{"compound": "LaGa3Ni4O12", "space_group": "Im-3", "method": "ML-r²SCAN+U", "shear wave velocity [km/s]": 3.9}
{"compound": "YAuSnS3", "space_group": "Cmcm", "method": "ML-r2SCAN", "shear wave velocity [km/s]": 1.9}
{"compound": "Zr6CuPt", "space_group": "I4/mmm", "method": "ML-r2SCAN", "shear wave velocity [km/s]": 2.4}
{"compound": "SrCa7Ga3Fe5O20", "space_group": "P1", "method": "ML-r²SCAN+U", "shear wave velocity [km/s]": 3.8}
{"compound": "Co2TaZn", "space_group": "P4/mmm", "method": "ML-r2SCAN", "shear wave velocity [km/s]": 2.8}
{"compound": "Ca3Pd7In2", "space_group": "R-3m", "method": "ML-r2SCAN", "shear wave velocity [km/s]": 2.2}
{"compound": "MgZn2MnF8", "space_group": "I-4", "method": "ML-r²SCAN+U", "shear wave velocity [km/s]": 2.5}
{"compound": "LaNi5Zn7", "space_group": "Imm2", "method": "ML-r2SCAN", "shear wave velocity [km/s]": 2.3}
{"compound": "Mg2MnAl4Sb2", "space_group": "I4/mmm", "method": "ML-r2SCAN", "shear wave velocity [km/s]": 2.6}
{"compound": "Fe2Ir3Pd3", "space_group": "Pmmm", "method": "ML-r2SCAN", "shear wave velocity [km/s]": 2.7}
{"compound": "ScNi2O", "space_group": "P4/mmm", "method": "ML-r2SCAN", "shear wave velocity [km/s]": 3.0}
{"compound": "CaMg3Mn4B16", "space_group": "Cm", "method": "ML-r2SCAN", "shear wave velocity [km/s]": 6.0}
{"compound": "ScCo2Zn2Ga", "space_group": "P-3m1", "method": "ML-r2SCAN", "shear wave velocity [km/s]": 2.8}
{"compound": "Mg4InSn3", "space_group": "Pmmm", "method": "ML-r2SCAN", "shear wave velocity [km/s]": 1.6}
{"compound": "Sr2La3Mg10Ir5", "space_group": "Cmcm", "method": "ML-r2SCAN", "shear wave velocity [km/s]": 2.0}
{"compound": "CdGe2", "space_group": "C2221", "method": "ML-r2SCAN", "shear wave velocity [km/s]": 2.2}